Estimates for ideal, clean interfaces

surrogate r2SCAN+rVV10 predicts that cubic ScPt(110) on top of rhombohedral RbHoO<sub>2</sub>(0001) (remark: this method failed a lab check: work of separation) has a work per unit area to separate the interface into two free surfaces of 0.35 J/m2.

surrogate r2SCAN+rVV10 predicts that cubic YPd<sub>3</sub>(110) on top of monoclinic Ta<sub>2</sub>Se<sub>3</sub>(10-1) has a work per unit area to separate the interface into two free surfaces of 1.55 J/m2.

surrogate r2SCAN+rVV10 gives cubic NbC(100) on top of tetragonal LaCuOS(102) (remark: this method failed a lab check: work of separation) a work per unit area to separate the interface into two free surfaces of 1.08 J/m2.

surrogate r2SCAN+rVV10 predicts that rhombohedral LaCuO<sub>2</sub>(01-12) on top of rhombohedral Ba<sub>3</sub>Nb<sub>2</sub>O<sub>8</sub>(01-12) has a work per unit area to separate the interface into two free surfaces of 1.13 J/m2.

surrogate r2SCAN+rVV10 gives Fd-3m PrPt2(110) on P-421c Pd4Se(100) a work per unit area to separate the interface into two free surfaces of 3.42 J/m2.

surrogate r2SCAN+rVV10 predicts that Im-3m Nb(111) on Fm-3m YN(100) (remark: this method failed a lab check: work of separation) has a work per unit area to separate the interface into two free surfaces of 2.32 J/m2.

surrogate r2SCAN+rVV10 predicts that B<sub>27</sub>-TiB(001) on top of rhombohedral Y<sub>2</sub>C(0001) has a work per unit area to separate the interface into two free surfaces of 2.97 J/m2.

surrogate r2SCAN+rVV10 predicts that hexagonal Mg(0001) on top of hexagonal NbB<sub>2</sub>(10-11) has a work per unit area to separate the interface into two free surfaces of 2.11 J/m2.

surrogate r2SCAN+rVV10 predicts that Li(110)/HfC(001) (rock salt type) (remark: this method has passed no lab check, and failed one on pairs that react) has a reversible work per unit area to separate the interface into two free surfaces of 1.75 J/m2.

surrogate r2SCAN+rVV10 predicts that cubic Ni<sub>3</sub>Ge(111) on top of tetragonal WSi<sub>2</sub>(101) has a work per unit area to separate the interface into two free surfaces of 3.76 J/m2.

surrogate r2SCAN+rVV10 predicts that D03 LaMg<sub>3</sub>(110) on top of hexagonal Nb<sub>4</sub>AlC<sub>3</sub>(0001) has a work per unit area to separate the interface into two free surfaces of 2.8 J/m2.

surrogate r2SCAN+rVV10 gives C49 ZrSi<sub>2</sub>(001) on top of D022 NbGa<sub>3</sub>(112) a work per unit area to separate the interface into two free surfaces of 2.47 J/m2.

surrogate r2SCAN+rVV10 gives C15 HfMo<sub>2</sub>(100) on top of L12 NbIr<sub>3</sub>(100) a work per unit area to separate the interface into two free surfaces of 6.01 J/m2.

surrogate r2SCAN+rVV10 predicts that cubic RbAu(110) on top of hexagonal perovskite Ba<sub>5</sub>Nb<sub>4</sub>O<sub>15</sub>(0001) has a work per unit area to separate the interface into two free surfaces of 0.64 J/m2.

surrogate r2SCAN+rVV10 predicts that Fd-3m YNi2(100) on Immm Ti3B4(001) has a work per unit area to separate the interface into two free surfaces of 3.3 J/m2.

surrogate r2SCAN+rVV10 predicts that W(110)/N-ended Ti<sub>3</sub>AlN(111) (antiperovskite type) (remark: this method has passed no lab check, and failed one on pairs that react) has a reversible work per unit area to separate the interface into two free surfaces of 4.79 J/m2.

surrogate r2SCAN+rVV10 gives tetragonal Sm<sub>2</sub>O<sub>2</sub>Te(103) on top of cubic PbSe(110) a work per unit area to separate the interface into two free surfaces of 0.59 J/m2.

surrogate r2SCAN+rVV10 gives CuZn(110)/Ni<sub>2</sub>Si(100) (Co2Si type) (remark: this method has passed no lab check, and failed one on pairs that react) a reversible work per unit area to separate the interface into two free surfaces of 3.03 J/m2.

surrogate r2SCAN+rVV10 gives rock-salt LiF(100) on top of monoclinic ZnAs<sub>2</sub>(100) a work per unit area to separate the interface into two free surfaces of 0.22 J/m2.

surrogate r2SCAN+rVV10 gives Ir(111)/SrVO<sub>3</sub>(110) (cubic perovskite type) (remark: this method has passed no lab check, and failed one on pairs that react) a reversible work per unit area to separate the interface into two free surfaces of 1.33 J/m2.

surrogate r2SCAN+rVV10 gives I41/a BaMoO4(112) on Fm-3m LiBr(100) a work per unit area to separate the interface into two free surfaces of 0.54 J/m2.

surrogate r2SCAN+rVV10 gives hexagonal NbN(10-10) on top of rhombohedral Ni<sub>3</sub>Se<sub>2</sub>(01-12) a work per unit area to separate the interface into two free surfaces of 0.39 J/m2.

surrogate r2SCAN+rVV10 predicts that hexagonal Sr(10-10) on top of hexagonal NiSb(10-11) has a work per unit area to separate the interface into two free surfaces of 1.99 J/m2.

surrogate r2SCAN+rVV10 gives Fm-3m Rh(100) on P-3m1 Ge2As2Te5(0001) (remark: this method failed a lab check: work of separation) a work per unit area to separate the interface into two free surfaces of 2.25 J/m2.

surrogate r2SCAN+rVV10 predicts that Cmcm Nb2B3(010) on Fm-3m PbTe(110) (remark: this method failed a lab check: work of separation) has a work per unit area to separate the interface into two free surfaces of 1.82 J/m2.

surrogate r2SCAN+rVV10 gives the P4/mbm Mo₃B₂(201)/I4̄2m copper zinc germanium sulfide (110) interface (remark: this method failed a lab check: work of separation) a work per unit area to separate the interface into two free surfaces of 1.81 J/m2.

surrogate r2SCAN+rVV10 gives cubic LaZn(111) on top of cubic SrTiO<sub>3</sub>(100) (remark: this method failed a lab check: work of separation) a work per unit area to separate the interface into two free surfaces of 2.41 J/m2.

surrogate r2SCAN+rVV10 gives rhombohedral Ti<sub>5</sub>Al<sub>2</sub>C<sub>3</sub>(0001) on top of cubic FeCo(110) a work per unit area to separate the interface into two free surfaces of 4.92 J/m2.

surrogate r2SCAN+rVV10 predicts that L12 NbRh<sub>3</sub>(100) on top of cubic HoTl(111) has a work per unit area to separate the interface into two free surfaces of 3.75 J/m2.

surrogate r2SCAN+rVV10 predicts that Fm-3m Cu(100) on I4/mcm W2B(001) has a work per unit area to separate the interface into two free surfaces of 4.7 J/m2.

surrogate r2SCAN+rVV10 predicts that tetragonal W<sub>5</sub>Si<sub>3</sub>(110) on top of tetragonal HfO<sub>2</sub>(101) (remark: this method failed a lab check: work of separation) has a work per unit area to separate the interface into two free surfaces of 1.54 J/m2.

surrogate r2SCAN+rVV10 gives P63/mmc Ti2GaN(10-11) on Fm-3m Al(100) a work per unit area to separate the interface into two free surfaces of 2.46 J/m2.